Surrogate-model predictions

## monoclinic HfO2, one La atom in place of a host Hf atom next to a single F atom replacing O
ML-HSE06 results
binding energy for all-neutral constituents: 5.35 eV